Estimated by a model fitted to DFT

{"compound": "beta-SiC", "system": "complex of an O_C substitution and substitutional ruthenium on the silicon sublattice", "method": "surrogate HSE06", "binding energy in the neutral charge state [eV]": 1.61}
{"compound": "theta-Al2O3", "space_group": "C2/m", "system": "Lu on Al's site next to Nb on Al's site", "method": "ML-estimated HSE06", "binding energy (Fermi level at the conduction band's bottom) [eV]": 0.43}
{"compound": "monoclinic HfO2", "space_group": "P21/c", "system": "As on Hf's site next to Lu on Hf's site", "method": "ML-estimated HSE06", "association energy for As_Hf(-3) + Lu_Hf(-1) → As_Hf–Lu_Hf(-4) [eV]": -0.47}
{"compound": "β-Si3N4", "system": "Mn_i interstitial beside boron on the silicon site", "method": "surrogate HSE06", "binding energy with the Fermi level at the valence band's top [eV]": 2.16}